Learned estimates of DFT results for known or invented materials

ML-r2SCAN+rVV10 with HSE06 band edges predicts that a C (0001) (P6_3/mmc)/AlSb (110) (F-43m) stack (remark: this method failed a lab check) has an electron barrier of 0.9 eV.
ML-hybrid DFT (HSE06) gives a N vacancy in Sr3Co(ON)3 [No. 176] (remark: further charges may be stable) a transition level above valence band (0/-1) of 2.0 eV.
ML-r2SCAN+rVV10 gives the Pd–K antisite pair in KPdAsS4 [No. 140] (charge: 0) an energy to exchange two nearby atoms of 2.6 eV.
ML-DFT (r2SCAN) gives CaLaNi8C2 [No. 191] a shear modulus of 65 GPa.
ML-HSE06 + spin-orbit coupling gives Zn0.6875Cd0.3125Se/Al0.375Ga0.625P0.6875Sb0.3125 on Zn0.75Cd0.25Se(001) (remark: this method failed a lab check) a hole barrier from the first layer into the second of -0.9 eV.
ML-r2SCAN+rVV10 predicts that SrCaCr4Te4Se4 [P21/m] has a hole mass of 0.6 m_e.
ML-DFT (r2SCAN) gives La2O15Ag2 [R-3m] a plasma frequency of 1.1 eV.
ML-r2SCAN+U gives HgMnWO6 [No. 1] (at 300 K) an isotopically pure lattice thermal conductivity of 4 W/(m K).
ML-r2SCAN+rVV10 with HSE06 band edges predicts that the HfSiO4 (100) (zircon structure)–Os (0001) interface has an electron barrier of 3.0 eV.
ML-DFT (r2SCAN) predicts that the Hf5Sb3(11-22) surface [No. 193] has a surface energy of 1.1 J/m2.
ML-DFT (r2SCAN) gives amorphous Fe74B14Ta12 (remark: a learned potential made the glass; the modulus is about 15% above a fully relaxed glass's) a Young's modulus of 162 GPa.
ML-hybrid DFT (HSE06) predicts that Pd3Rh2Ni7 [No. 166] has an estimated band gap of 0.0 eV.